# ML estimates for real and hypothetical materials (not calculations)

rhombohedral PdCoO2(0001) deposited on cubic MgAl2O4(111) by ML-r²SCAN+rVV10 with HSE06 band edges (remark: this method failed a lab check) => φ_Bn 2.95 eV
fcc Pb(111) deposited on hexagonal Na3Sb(0001) by ML-r²SCAN+rVV10 with HSE06 band edges (remark: this method failed a lab check) => φ_Bn 0.09 eV